Surrogate-model predictions

Compound; Functional; Remark; Work of separation [J/m²]
cubic YB12 (111) on top of cubic YH2 (110); ML-r²SCAN+rVV10; -; 2.65
pyrochlore Bi2Ru2O7 (111) on top of monoclinic NbSb2 (10-1); ML-r²SCAN+rVV10; -; 1.31
P21/m HfSe3(001) on I-42d CuInS2(110); ML-r²SCAN+rVV10; -; 0.42
orthorhombic Pt3Ge2 (001) on top of hexagonal LaCu2 (10-10); ML-r²SCAN+rVV10; -; 2.69
tetragonal BaTiO3 (100) on top of rhombohedral BiI3 (01-12); ML-r²SCAN+rVV10; -; 0.42
interface between Ni (001) and ζ-Fe2N-structured W2C (111); ML-r²SCAN+rVV10; this method has passed no lab check, and failed one on pairs that react; 4.24
fcc Pb (100) on top of trigonal Ag2F (01-11); ML-r²SCAN+rVV10; -; 1.08
orthorhombic AlGaN2 (010) [wurtzite (10-10)] on top of trigonal SrZn2P2 (10-11); ML-r²SCAN+rVV10; -; 0.99
Fm-3m ErAs(100) on Im-3m Fe(100); ML-r²SCAN+rVV10; -; 2.77
Pnma IrSi(101) on Fm-3m PbTe(100); ML-r²SCAN+rVV10; this method failed a lab check: work of separation; 1.12
hexagonal Pm (0001) on top of tetragonal Cs2HgO2 (001); ML-r²SCAN+rVV10; this method failed a lab check: work of separation; 1.24
P-6m2 WC(11-20) on F-43m InAs(111)A; ML-r²SCAN+rVV10; this method failed a lab check: work of separation; 1.95